Rough figures, taken from calculations and perturbed at random.

Density functional theory with approximate r2SCAN+rVV10 with HSE06 band edges puts the hole barrier from the lower sheet into the upper for 1L-WSTe/1L-PdSe₂ (remark: this method failed a lab check: barrier for holes) at -1.47 eV.
If approximate HSE06 is used for Al on Y's site next to a vacancy of O in cubic Y2O3 (Ia-3), the resulting binding energy (positive if they attract) (between neutral defects) is 0.73 eV.
In the case of the TmAu (110)/CsBr (110) contact (remark: this method failed a lab check: a barrier's change between two metals on one substrate; 4f levels left out), the hole barrier from approximate r2SCAN+rVV10 with HSE06 band edges is 4.1 eV.
For Si substituting for Sc in cubic Sc₂O₃ (Ia3̄), the metastable transition level above valence band (+1/0) at the approximate PBE0 level of theory is 5.62 eV.
For a system consisting of a pair made of As substituting for Si and a vacant Si site in alpha-quartz SiO₂ (remark: As_Si–v_Si(-3) may not be converged), the approximate HSE06 metastable transition level above valence band (-2/-3) is about 4.83 eV.
The value we adopt for the approximate HSE06 transition level above valence band (+1/0) of a pair made of Ca substituting for Ga and Li at an interstitial site in GaN is about 0.3 eV.
For a system consisting of a pair made of F substituting for O and Sn substituting for Hf in monoclinic HfO₂ (P2₁/c), the approximate HSE06 binding energy (positive if they attract) (between neutral defects) is 1.74 eV.
This section concerns Ta-doped Al at 650 K, whose free energy of segregation to grain boundaries in approximate r2SCAN is -0.2 eV.
For Ni-vacancy-assisted migration of Ni-site Ga in Ni, we find the approximate r2SCAN solute-vacancy binding energy (positive if they attract) to be about 0.1 eV.
Here the shift of the band offsets (GaAs less Ge) for substitutional S on the Ge site at the GaAs/Ge(110) interface (1.46 × 10¹⁴ atoms per square centimeter) (remark: another sort of site lies lower) is given by approximate r2SCAN as 0.4 eV.
Evaluating the migration barrier (in all three dimensions) for Clᵢ migration in Ge (q=+1) with approximate HSE06 gives 1.74 eV.
